According to ML-r2SCAN, neutral V_N in hexagonal Ba2CuLiNZn (P-6m2) (N-rich growth conditions) has a defect formation enthalpy ΔHf of 1.82 eV.

At the ML-r2SCAN level, a neutral N vacancy in ZrTi2AuN (P4/mmm) (N-rich) shows a defect formation enthalpy ΔHf of 4.58 eV.

At the ML-r2SCAN level, a neutral Cu vacancy in AgCuCdSiSe4 (Pc) (Cu-rich) shows a defect formation enthalpy ΔHf of 0.31 eV.

At the ML-r2SCAN level, neutral V_Pt in hexagonal Li2Pt3Th (P6/mmm) (Pt-rich growth conditions) shows a defect formation enthalpy ΔHf of 2.55 eV.

According to ML-r2SCAN, neutral V_Ru in triclinic LaMn5Ru3Y4 (P1) (Ru-rich growth conditions) has a defect formation enthalpy ΔHf of 1.52 eV.

At the ML-r2SCAN level, a neutral Ni vacancy in Pt2Ni12P7 (P-6) (Ni-rich) shows a defect formation enthalpy ΔHf of 0.29 eV.

According to ML-r2SCAN, a neutral O vacancy in SrPbHfGeO6 (F-43m) (O-rich) has a defect formation enthalpy ΔHf of 5.18 eV.

At the ML-r2SCAN level, neutral V_As in tetragonal AsInPt5 (P4/mmm) (As-rich growth conditions) shows a defect formation enthalpy ΔHf of 2.78 eV.

According to ML-r2SCAN, neutral V_N in tetragonal CoLa2N2 (I4/mmm) (N-rich growth conditions) has a defect formation enthalpy ΔHf of 2.78 eV.

At the ML-r2SCAN level, neutral V_S in tetragonal AgGaGeS4 (I-4) (S-rich growth conditions) shows a defect formation enthalpy ΔHf of 2.02 eV.

According to ML-r2SCAN, neutral V_Sn in trigonal GeMg6Sn2 (P-3m1) (Sn-rich growth conditions) has a defect formation enthalpy ΔHf of 2.82 eV.

At the ML-r2SCAN level, neutral V_Ta in orthorhombic KS4TaTl2 (Pmn2_1) (Ta-rich growth conditions) shows a defect formation enthalpy ΔHf of 5.96 eV.

According to ML-r2SCAN, neutral V_Au in orthorhombic AuCu3MnW (Pmmn) (Au-rich growth conditions) has a defect formation enthalpy ΔHf of 1.61 eV.

At the ML-r2SCAN level, neutral V_O in rhombohedral As4Bi2K2O19Sb2 (R-3) (O-rich growth conditions) shows a defect formation enthalpy ΔHf of 2.25 eV.

According to ML-r2SCAN, neutral V_Al in tetragonal AlBaGa3 (I4mm) (Al-rich growth conditions) has a defect formation enthalpy ΔHf of 1.24 eV.

At the ML-r2SCAN level, neutral V_Se in cubic Hg3MgSe4 (P-43m) (Se-rich growth conditions) shows a defect formation enthalpy ΔHf of 1.73 eV.

At the ML-HSE06+D3 level, neutral V_S in monoclinic AlBi4In6S18Tl (Pm) (S-rich growth conditions) shows a defect formation enthalpy ΔHf of 0.69 eV.

At the ML-r²SCAN+rVV10 level, neutral V_O in monoclinic BaBe4O7Sn (P2/c) (O-rich growth conditions) shows a defect formation enthalpy ΔHf of 5.50 eV.

At the ML-r²SCAN+U level, neutral v_Nb in triclinic MgNb4O12V (P1) (Nb-rich growth conditions) shows a defect formation enthalpy ΔHf of 4.78 eV.

At the ML-r2SCAN level, a neutral Cu vacancy in Sc2CuRu (P4/mmm) (Cu-rich) shows a defect formation enthalpy ΔHf of 0.96 eV.

According to ML-r2SCAN, neutral V_N in cubic N4Ti3Zr (Pm-3m) (N-rich growth conditions) has a defect formation enthalpy ΔHf of 2.93 eV.

At the ML-r2SCAN level, neutral V_Si in tetragonal O4SiZn2 (I-42d) (Si-rich growth conditions) shows a defect formation enthalpy ΔHf of 13.92 eV.

According to ML-r2SCAN, neutral V_O in tetragonal NiO5Zn4 (I-4m2) (O-rich growth conditions) has a defect formation enthalpy ΔHf of 3.77 eV.

According to ML-r2SCAN, a neutral Ir vacancy in Ir5Sn3Ge2 (R-3m) (Ir-rich) has a defect formation enthalpy ΔHf of 0.41 eV.